| compound | symmetry | method | formation enthalpy [eV per atom] |
|---|---|---|---|
| Al5Fr3BAs5P2 | #15 | ML-r2SCAN+rVV10 | -0.6 |